Approximate values: calculated results with some random noise added.

For a system consisting of gallium incorporated on the aluminum sublattice neighboring chlorine incorporated on the oxygen sublattice in alpha-Al₂O₃ (remark: some electrons of Ga_Al(-2) may be the host's own), the approximate PBE0 association energy (positive if bound) for Cl_O⁺ + Ga_Al²⁻ → (Cl_O-Ga_Al)⁻ is about 2.11 eV.
Going by approximate PBE0, the association energy (positive if bound) for Al_Si⁻ + C_N⁻ → (Al_Si-C_N)²⁻ for carbon incorporated on the nitrogen sublattice neighboring aluminum incorporated on the silicon sublattice in beta-Si₃N₄ should be -1.17 eV.
In this work, the association energy (positive if bound) for Mg_Al⁻ + Hᵢ⁺ → (Mg_Al-Hᵢ)⁰ for interstitial hydrogen neighboring magnesium incorporated on the aluminum sublattice in rhombohedral perovskite LaAlO₃ at the approximate PBE0 level is about 0.4 eV.
Density functional theory with approximate HSE06 puts the association energy (positive if bound) for Fermi level at the host's own trapped hole's level for tungsten incorporated on the hafnium sublattice neighboring strontium incorporated on the hafnium sublattice in ordered Hf₀.₅Zr₀.₅O₂ (Pc, no. 7, an ordered alloy) (remark: the host may rearrange around Sr_Hf–W_Hf(+3); the host may rearrange around Sr_Hf(+2)) at -0.01 eV.
For phosphorus incorporated on the sulfur sublattice neighboring fluorine incorporated on the sulfur sublattice in 2H-MoS₂ (P6₃/mmc, no. 194), the association energy (positive if bound) for F_S⁺ + P_S⁻ → (F_S-P_S)⁰ at the approximate r²SCAN level of theory is about 0.97 eV.
Here the association energy (positive if bound) for La_Al⁺ + Si_Al⁺ → (La_Al-Si_Al)²⁺ for silicon incorporated on the aluminum sublattice neighboring lanthanum incorporated on the aluminum sublattice in alpha-Al₂O₃ (R3̄c, no. 167) is given by approximate r²SCAN as 0.00 eV.
For oxygen incorporated on the nitrogen sublattice neighboring carbon incorporated on the nitrogen sublattice in h-BN (P6₃/mmc, no. 194), approximate r²SCAN gives the association energy (positive if bound) for C_N⁻ + O_N⁺ → (C_N-O_N)⁰ as about 1.4 eV.
[approximate HSE06] The association energy (positive if bound) for Fermi level in the middle of the gap for a substitutional phosphorus impurity neighboring a substitutional germanium impurity in C (Fd3̄m, no. 227) is about -2.35 eV.
For carbon incorporated on the nitrogen sublattice neighboring beryllium incorporated on the boron sublattice in c-BN, the association energy (positive if bound) for Be_B⁻ + C_N⁰ → (Be_B-C_N)⁻ at the approximate PBE0 level of theory is about 0.5 eV.
Approximate HSE06 puts the association energy (positive if bound) for Fermi level at the valence band maximum for a phosphorus-on-indium antisite neighboring oxygen incorporated on the phosphorus sublattice in ZB InP at about 0.4 eV.
